Machine-learning estimates, not calculations

- C2/m CuAl(11-2) on Pca21 HfO2(110): estimated r2SCAN+rVV10 (remark: this method failed a lab check: work of separation) interfacial work of separation 1.84 J/m2
- TaN(112̄0) (P6̄m2) on top of orthorhombic CrB(021): estimated r2SCAN+rVV10 interfacial work of separation 5.65 J/m2
- cubic TaN(100) on top of monoclinic CuNbO₃(110): estimated r2SCAN+rVV10 (remark: this method failed a lab check: work of separation) interfacial work of separation 1.6 J/m2
- orthorhombic TaB(111) on top of orthorhombic GaO₂H(100): estimated r2SCAN+rVV10 (remark: this method failed a lab check: work of separation) interfacial work of separation 1.39 J/m2
- Ag(111) on LaPO4(001) (monazite structure): estimated r2SCAN+rVV10 (remark: this method failed a lab check: a work of adhesion's change between two substrates) interfacial work of separation 0.59 J/m2
- P63/mmc Co(10-10) on I4122 CdAs2(100): estimated r2SCAN+rVV10 (remark: this method failed a lab check: work of separation) interfacial work of separation 1.97 J/m2
- W(110) (Im3̄m) on top of hexagonal Ta₅N₆(0001): estimated r2SCAN+rVV10 interfacial work of separation 2.96 J/m2
- P63/mcm Zr5Si3(0001) on I4/mmm La2O2Te(101): estimated r2SCAN+rVV10 (remark: this method failed a lab check: work of separation) interfacial work of separation 1.62 J/m2
- tetragonal BaHCl(001) on top of tetragonal SrAu₂O₄(112): estimated r2SCAN+rVV10 interfacial work of separation 0.62 J/m2
- trigonal BaMg₂P₂(0001) on top of trigonal HfS₂(0001): estimated r2SCAN+rVV10 interfacial work of separation 0.56 J/m2
- hexagonal Tm(0001) on top of rhombohedral RbDyO₂(0001): estimated r2SCAN+rVV10 (remark: this method failed a lab check: work of separation) interfacial work of separation 0.37 J/m2
- Pm-3m SrTl(100) on Fm-3m CaSe(100): estimated r2SCAN+rVV10 (remark: this method failed a lab check: work of separation) interfacial work of separation 0.81 J/m2
- R-3m SmSI(0001) on Pnma MoO3(100): estimated r2SCAN+rVV10 interfacial work of separation 0.11 J/m2
- Pm-3m ZrRu(110) on R-3m Y2C(0001): estimated r2SCAN+rVV10 interfacial work of separation 2.78 J/m2
- tetragonal Nb₅Se₄(100) on top of orthorhombic GeAsSe(001): estimated r2SCAN+rVV10 (remark: this method failed a lab check: work of separation) interfacial work of separation 0.15 J/m2
- cubic Cu₁₅Si₄(110) on top of trigonal Co₂AlSi₂(112̄0): estimated r2SCAN+rVV10 interfacial work of separation 3.12 J/m2